Machine-learning estimates, not calculations

Q: What does surrogate r2SCAN+rVV10 give for tetragonal NbAs(101) deposited on cubic CsPbBr3(110) (remark: this method failed a lab check: work of separation)?
A: The work of separation is 0.85 J m⁻².